Estimated by a model fitted to DFT

compound  space group  case  functional  result
monoclinic HfO2  -  Na_Hf-H_i complex  estimated HSE06  charge-conserving binding energy for Na_Hf(-3) + H_i(-1) → Na_Hf–H_i(-4) -0.29 eV
α-quartz GeO2  P3121  beryllium substituting for germanium paired with silicon in place of one oxygen atom  ML-HSE06  equilibrium binding energy at mid-gap 5.06 eV
zinc-blende ZnS  -  Be_i interstitial beside substitutional Cu on the Zn sublattice  ML-HSE06  binding energy (positive if they attract) (between neutral defects) 2.35 eV
wurtzite AlN  -  complex of substitutional As on the N sublattice and a N vacancy  ML-predicted HSE06  binding energy associated with As_N(0) + v_N(+1) → As_N–v_N(+1) 0.6 eV
α-Al2O3  R-3c  complex of a C atom occupying an Al site and a Cu_i interstitial  surrogate HSE06  complex binding energy with E_F at the valence band's top -0.55 eV
zinc-blende AlAs  -  La substituting for Al paired with an extra, interstitial N atom  ML-estimated HSE06  binding energy (positive if they attract) (La_Al(0) + N_i(+1) → La_Al–N_i(+1)) 0.36 eV
rutile SnO2  -  interstitial Li beside an Al atom occupying a Sn site  ML-HSE06  binding energy (positive if they attract) (Al_Sn(-1) + Li_i(+1) → Al_Sn–Li_i(0)) 0.73 eV
wurtzite GaN  P63mc  nearest-neighbour pair of one K atom in place of a host Ga atom and Ca occupying one Ga site  ML-predicted HSE06  pair binding energy at total charge -3 -0.77 eV
hexagonal La2O3  -  Ca_La-In_La pair  estimated HSE06  binding energy of the complex formed via Ca_La(+1) + In_La(0) → Ca_La–In_La(+1) 0.47 eV
wurtzite BeO  P63mc  Li on Be's site next to interstitial N  ML-HSE06  charge-conserving binding energy for Li_Be(0) + N_i(+2) → Li_Be–N_i(+2) 2.03 eV
diamond-cubic Ge  Fd-3m  C on Ge's site next to K on Ge's site  ML-HSE06  E_B (neutral) 1.27 eV
In0.5Ga0.5As, with In and Ga in alternate (001) planes (the real alloy is mostly random)  -  1NN complex of Re on the Ga sublattice with a single Re atom replacing Ga  ML-estimated HSE06  complex binding energy with E_F at the conduction band's bottom 0.37 eV